Predictions of a model fitted to DFT for known or invented materials.

Within ML-r2SCAN+rVV10, single-layer PtS2 on an AuAl2(111) electrode is found to have a unrelaxed work of separation of 1.14 J/m².